Machine-learning estimates for known or invented materials

- PtSnZn (I4mm): ML-r²SCAN reflectance (λ = 550 nm) 58 %
- InOs2B2 (C2/m): ML-r²SCAN reflectance (λ = 550 nm) 44 %